ML estimates for known or invented materials (not simulated directly).

Crystal & Space group & Method & Adsorption energy of H2O by r2SCAN [eV] \\
\hline
Lu5Bi4Te (001) surface & I4/mmm, #139 & ML-r²SCAN & -0.9 \\